Rough figures, taken from calculations and perturbed at random

Formula, Space group, System, Functional, Remark, Result
alpha-GaN, -, first-neighbour pair formed by one Ca atom in place of a host Ga atom and the C-on-Ga substitution, approximate HSE06, -, transition level above valence band (+1/0) 0.72 eV
SiC, P63mc, "sulfur hopping via vacancies, 4H, on Si's site, paired with a vacancy of Si, charge +1, unpaired electrons: 1", approximate r2SCAN, -, long-range migration barrier (within the (0 0 1) plane) 5.71 eV
α-Al2O3, -, complex of the V_O defect and Ge at a site normally held by Al at nearest-neighbour separation, approximate HSE06, Ge_Al–v_O can rearrange into a lower defect, (+1/0) level measured from the valence band maximum 5.45 eV
monoclinic ZrO2, -, aluminum on the zirconium site paired with chlorine substituting for oxygen, approximate HSE06, -, binding energy with pair and constituents neutral 5.96 eV
monoclinic HfO2, P21/c, one Ba atom in place of a host Hf atom directly beside substitutional W on the Hf site, approximate HSE06, -, location of ε(+1/0) above the valence band edge 1 eV
diamond (C), -, S_C substitutional defect with the Sn-on-C substitution as its nearest neighbour, approximate HSE06, S_C–Sn_C(0) has rearranged away from the named sites; the host may rearrange around S_C–Sn_C(0); S_C–Sn_C(0) may not be converged, reaction energy gain for S_C(0) + Sn_C(0) → S_C–Sn_C(0) -0.06 eV